Compound	Functional	Remark	Electron barrier from the first layer into the second [eV]
junction between β-Al0.75In0.25GaO3 and β-(Al0.75Ga0.25)2O3, coherently strained to (010)-oriented β-Ga2O3	an ML model of a dielectric-dependent hybrid + spin-orbit coupling	this method failed a lab check	0.95
junction between PbZr0.25Sn0.75O3 and BaSn0.5Ge0.5O3, coherently strained to (001)-oriented SrTiO3	an ML model of a dielectric-dependent hybrid + spin-orbit coupling	this method failed a lab check	-2.23
junction between BiScO3 and BiAl0.25Sc0.75O3, coherently strained to (001)-oriented BiScO3	an ML model of a dielectric-dependent hybrid + spin-orbit coupling	this method failed a lab check	-0.09
junction between LaInO3 and KTa0.5Nb0.5O3, coherently strained to (001)-oriented Ba0.5Sr0.5TiO3	an ML model of a dielectric-dependent hybrid + spin-orbit coupling	this method failed a lab check	-1.92